Estimates from a network trained on simulations

With ML-DFT-r2SCAN, we obtain for BLa2N3Zn2 (100) [Pmma, No. 51] a surface energy γ of 1.02 J/m².

Calculations on Ga4Ge4Y3 (015) [Immm, No. 71] with ML-r2SCAN+rVV10 yield a surface energy γ of 0.78 J/m².